Estimated by a model fitted to DFT

4H-SiC in P6₃mc, No. 186, defect pair of a vanadium dopant on a silicon site and an interstitial potassium atom / ML-predicted hybrid DFT (HSE06) / E_bind (positive = bound) for Fermi energy at the conduction band edge 0.96 eV
wurtzite AlN, Ni on the Al sublattice and the Ga_N substitutional defect on neighbouring sites / estimated HSE06 / binding energy (positive if they attract) (Ga_N(-2) + Ni_Al(-1) → Ga_N–Ni_Al(-3)) -0.06 eV
beta-Ga2O3, nearest-neighbour configuration of Ni at an interstitial site and an extra Ni atom between lattice sites / ML-estimated HSE06 / binding energy for Ni_i(+1) + Ni_i(+1) → Ni_i–Ni_i(+2) -0.23 eV
m-ZrO2, Co atom at an interstitial site next to a F atom at an interstitial site / surrogate HSE06 / energy gain upon Co_i(-1) + F_i(-1) → Co_i–F_i(-2) 0.21 eV